Rough figures, taken from calculations and perturbed at random

Formula, Symmetry, System, Method, Remark, Result
wurtzite GaN, P63mc, V_N defect adjacent to substitutional Si on the Ga site, approximate HSE06, -, distance of the +2/+1 level below the conduction band 1.18 eV
"crystalline InGaZnO4, with Ga and Zn ordered in rows", -, N on the O sublattice and Ga at a site normally held by Zn side by side, approximate HSE06, Ga_Zn–N_O(+4) may not be converged, E_C − ε(+4/+1) 2.44 eV
monoclinic Ga2O3, -, Be_Ga substitutional defect immediately neighbouring the H_i defect, approximate HSE06, -, +1/0 thermodynamic level below the CBM 3.67 eV
4H-SiC, -, "nearest-neighbor pair of an extra, interstitial O atom and P replacing a Si atom", approximate HSE06, -, depth of the +1/-1 level below the CBM 1.17 eV
c-Si, -, Sb_Si-V_Si complex, approximate HSE06, -, depth of the +1/0 level below the CBM 0.98 eV
bulk 2H-MoS2, -, first-neighbour pair formed by an empty Mo lattice site and Nb occupying one Mo site, approximate HSE06, -, energy of the 0/-1 transition below the conduction band bottom 0.83 eV
bixbyite In2O3, -, O atom at an interstitial site, approximate HSE06, -, +1/0 level below the conduction band minimum 1.59 eV
beta-Si3N4, P63/m, C_N-V_N pair, approximate HSE06, C_N–v_N(-4) may not be converged; at or just beyond a band edge in HSE06, E_C − ε(-3/-4) 0.27 eV
monoclinic ZrO2, -, Si on Zr's site next to a vacancy of Zr, approximate HSE06, the host may rearrange around Si_Zr–v_Zr(0); Si_Zr–v_Zr(-4) may not be converged, transition level below conduction band (0/-4) 3.29 eV
zinc-blende CdTe, -, first-neighbour pair formed by the Ag_Cd substitutional defect and a single As atom replacing Te, approximate HSE06, the host may rearrange around Ag_Cd–As_Te(0), E_C − ε(+2/0) 1.05 eV
zinc-blende GaAs, F-43m, Si-on-Ga substitution directly beside one As atom in place of a host Ga atom, approximate HSE06, -, transition level below conduction band (+3/+2) 1.17 eV
α-quartz GeO2, -, N at an O site beside Al at a Ge site, approximate HSE06, -, -1/-2 transition level relative to the CBM (downward) 0.67 eV